Machine-learning estimates, not calculations

We ran ML-HSE on the Ca-Si pair (Ca_{In}–Si_{In}) in CuAu-I ordered InGaAs2 (P-4m2, no. 115) (ordered mixed crystal) and found that its binding energy for (Ca_{In}-Si_{In})⁰ from Ca_{In}¹⁻ + Si_{In}¹⁺ (positive = bound) is 0.36 eV.

We ran ML-HSE on the C-C pair (C_{O}–C_{O}) in theta-Al2O3 (remark: shallow levels aren't counted) and found that its (4+/3+) level relative to the valence band maximum is 1.07 eV.

We ran ML-predicted HSE on the Be-O pair (Be_{Hf}–O_{i}) in m-HfO2 and found that its binding energy for (Be_{Hf}-O_{i})⁴⁻ from Be_{Hf}²⁻ + O_{i}²⁻ (positive = bound) is -0.3 eV.

When Ge interstitial migration in zincblende ZnS (F-43m, no. 216) (net charge +4) is calculated with ML-r²SCAN, the migration barrier is 1.83 eV.

When Sn on Ga's site next to interstitial Cu in wurtzite GaN (P63mc) is calculated with estimated HSE, the binding energy for neutral pair from neutral constituents (positive = bound) is 0.93 eV.

We ran surrogate HSE on the Cr-Na pair (Cr_{i}–Na_{i}) in diamond cubic Si (Fd-3m, no. 227) (remark: shallow levels aren't counted) and found that its (2+/1+) level relative to the valence band maximum is 0.66 eV.

We ran ML-estimated HSE on the Ge-Zn pair (Ge_{Ga}–Zn_{Ga}) in zincblende GaAs and found that its binding energy for (Ge_{Ga}-Zn_{Ga})⁰ from Ge_{Ga}¹⁺ + Zn_{Ga}¹⁻ (positive = bound) is 0.29 eV.

We ran ML-estimated HSE on the As-O pair (As_{C}–O_{C}) in 4H-SiC (P63mc, no. 186) and found that its binding energy for (As_{C}-O_{C})³⁺ from As_{C}¹⁺ + O_{C}²⁺ (positive = bound) is -0.77 eV.

We ran estimated r²SCAN on vanadium interstitial migration in ordered crystalline InGaZnO4 (P2/m, no. 10) (triply positive) and found that its migration barrier is 1.15 eV.

We ran ML-predicted HSE on the As-S pair (As_{N}–S_{N}) in cubic BN and found that its binding energy for (As_{N}-S_{N})¹⁺ from As_{N}⁰ + S_{N}¹⁺ (positive = bound) is -0.28 eV.

We ran surrogate HSE on the Mg-O pair (Mg_{Zr}–O_{i}) in m-ZrO2 and found that its binding energy for (Mg_{Zr}-O_{i})¹⁺ from Mg_{Zr}⁰ + O_{i}¹⁺ (positive = bound) is 1.31 eV.

When the Be-N pair (Be_{i}–N_{i}) in B4 ZnO is calculated with ML-HSE, the binding energy for (Be_{i}-N_{i})²⁺ from Be_{i}²⁺ + N_{i}⁰ (positive = bound) is 0.72 eV.

We ran ML-predicted HSE on the Y-Zn pair (Y_{Ge}–Zn_{Ge}) in zincblende SiGe (F-43m, no. 216) (ordered mixed crystal) and found that its binding energy for (Y_{Ge}-Zn_{Ge})²⁻ from Y_{Ge}⁰ + Zn_{Ge}²⁻ (positive = bound) is 0.28 eV.

We ran ML-predicted HSE on the F-Na pair (F_{Ge}–Na_{i}) in alpha-Ge and found that its binding energy for (F_{Ge}-Na_{i})¹⁺ from F_{Ge}⁰ + Na_{i}¹⁺ (positive = bound) is 0.85 eV.

When the F-Na pair (F_{O}–Na_{Si}) in alpha-quartz SiO2 (P3221, no. 154) is calculated with ML-predicted HSE, the binding energy for (F_{O}-Na_{Si})²⁻ from F_{O}¹⁺ + Na_{Si}³⁻ (positive = bound) is 4.72 eV.

We ran ML-estimated HSE on F on O's site next to interstitial Na in bixbyite In2O3 (Ia-3) and found that its binding energy for neutral pair from neutral constituents (positive = bound) is -0.33 eV.

We ran surrogate HSE on the Sc-Ta pair (Sc_{Ce}–Ta_{Ce}) in fluorite CeO2 and found that its binding energy for (Sc_{Ce}-Ta_{Ce})²⁺ from Sc_{Ce}¹⁺ + Ta_{Ce}¹⁺ (positive = bound) is 0.46 eV.

We ran estimated HSE on B on Ga's site next to Hf on Ga's site in beta-Ga2O3 (C2/m) and found that its binding energy for neutral pair from neutral constituents (positive = bound) is 0.19 eV.

When the C-Hf pair (C_{Ge}–Hf_{Ge}) in alpha-quartz GeO2 (P3121, no. 152) is calculated with ML-predicted HSE (remark: shallow levels aren't counted), the (1+/0) level relative to the valence band maximum is 0.94 eV.

We ran ML-HSE on the Ag-Zn pair (Ag_{Zr}–Zn_{Hf}) in HfZrO4 (Pc, no. 7) (ordered mixed crystal) and found that its binding energy for (Ag_{Zr}-Zn_{Hf})²⁺ from Ag_{Zr}¹⁺ + Zn_{Hf}¹⁺ (positive = bound) is 0.71 eV.

When Ti on Al's site next to interstitial Na in wurtzite AlN (P63mc) is calculated with estimated HSE (remark: shallow levels aren't counted), the (1+/0) level relative to the valence band maximum is 4.11 eV.

We ran estimated HSE on the Ca-Se pair (Ca_{Si}–Se_{N}) in beta-Si3N4 and found that its binding energy for E_F at midgap (positive = bound) is 1.63 eV.

When Pt interstitial migration in bixbyite Sc2O3 (Ia-3, no. 206) (doubly positive) is calculated with ML-r²SCAN, the migration barrier is 1.77 eV.

When the Sc-Cl pair (Sc_{Ca}–Cl_{i}) in CaF2 (Fm-3m, no. 225) is calculated with ML-predicted HSE, the binding energy for neutral pair from neutral constituents (positive = bound) is 4.66 eV.